Surrogate-model predictions

film of RbCl(100) on ZnGeP2(110) / ML-estimated r2SCAN+rVV10 / work of separation: 0.25 J/m²
Ag(111)/aluminium diboride-type ScB2(10−11) interface / ML-estimated r2SCAN+rVV10 (remark: this method has passed no lab check, and failed one on pairs that react) / work of separation: 2.04 J/m²